Estimated by a model fitted to DFT

Crystal & Symmetry & Case & Theory & Complex binding energy (Ag_C^{1-} + F_C^{1+} -> (Ag_C–F_C)^{0}, isolated defects minus complex) [eV] \\
\hline
4H-SiC & P63mc & silver–fluorine defect pair (Ag_C–F_C) & ML-predicted HSE06 & 2.87 \\